* amorphous Be0.9Si0.1O1.1 deposited on gallium antimonide: ML-r²SCAN with hybrid band edges (remark: a learned potential made the glass; this method failed a lab check) electron injection barrier 3.61 eV
* hexagonal Sc10In3Si3 [P-62m]: ML-r²SCAN ΔHf -0.64 eV/atom